# Machine-learning estimates for materials that may not exist (not first-principles results)

ML-DFT (r2SCAN) gives ScPd2Ga in contact with AlN(000-1) an interface energy E_int of 1.42 J/m².
ML-DFT (r2SCAN) gives Pd on diamond(001) an interface energy E_int of 3.70 J/m².